To the reader: each result here is what a machine-learned model estimates the named functional would give, not a calculation or measurement. Some random noise has been added.

Evaluating the interfacial work of separation for the Cr(110)/rock salt-structured TiN(110) interface after the addition of 9.2 S atoms per square nanometre (remark: not checked against measurements) with surrogate DFT (r2SCAN) gives 1.44 J/m2.
The surrogate DFT (r2SCAN) data give the work of adhesion (energy per area to part the interface into relaxed surfaces, leaving the impurity where the energy is lower) for the Al(001)/Mg-terminated cubic perovskite-structured KMgF₃(001) interface after the addition of P at a dose of 1.3e15 cm^-2 (remark: not checked against measurements) as 0.2 J/m2.
The relaxed adhesion energy (work per area to split the interface, minimized over which surface keeps the impurity) obtained with surrogate DFT (r2SCAN) for Au(111) on ζ-Fe2N-structured W₂C(111) with 3.1 atoms of Cl per square nanometre where the two meet (remark: not checked against measurements) is 0.8 J/m2.
In the case of the Cu(111)/lithium metasilicate-structured Li₂SiO₃(100) boundary decorated with S at 0.54 monolayer coverage (remark: this method failed a lab check: a work of adhesion's change between two substrates), the work of separation from surrogate r2SCAN+rVV10 is 0.4 J/m2.
Method: surrogate r2SCAN+rVV10; property: separation energy per unit area (after relaxation, impurity kept on the side that minimizes the energy); structure: δ-MoN-structured MoN(101̄0) coated with Os(0001), with a sheet density of 3.9e14 N atoms per cm² at the boundary (remark: this method has passed no lab check, and failed one on pairs that react); value: 2.7 J/m2.
Density functional theory with surrogate DFT (r2SCAN) puts the relaxed separation work for the Ag(111)-on-Ti-terminated Mn5Si3-structured Ti₅Si₃(0001) interface carrying Cl at 0.29 monolayer coverage (remark: not checked against measurements) at about 0.27 J/m2.
The relaxed film-substrate work of separation for the In(101)/Al-terminated 211 MAX-structured Ta₂AlC(0001) junction incorporating an amount of B equivalent to 1.20 ML (remark: this method has passed no lab check, and failed one on pairs that react), according to surrogate r2SCAN+rVV10, is 1.0 J/m2.
